ZnInHfSnOx glass (Zn:In:Hf:Sn = 41:35:21:3) by ML-r²SCAN (remark: a learned potential made the glass) => static dielectric constant 16.3